crystal, symmetry, case, functional, remark, result
(010)-oriented Mg8BiPt2 surface, Immm, -, ML-r²SCAN, -, work function 3.6 eV
Er2NiGa12, P4/nbm, -, ML-r²SCAN, -, ω_p 4.1 eV
Cr2Nb2O11, R-3m, -, ML-r2SCAN+U, -, modulus of elasticity in shear 29 GPa
Cu3SiSe3, R-3, -, ML-r²SCAN, -, ion-clamped dielectric constant (r²SCAN) 9
ordered Ga0.5In0.5, P4/mmm, -, ML-r²SCAN, -, electrical resistivity at 300 K 9 uOhm cm
Ba11W4O23, P1, -, ML-HSE06, -, E_form -2.7 eV per atom
Rh4SiGe3, Pm, (011) surface, ML-RPBE, -, hydrogen adsorption energy calculated with the RPBE functional -0.3 eV
I4/mcm Ta2Ni(110) on Pa-3 SrN2O6(100), -, -, ML-r2SCAN+rVV10 with HSE06 band edges, this method failed a lab check, n-type Schottky barrier 1.0 eV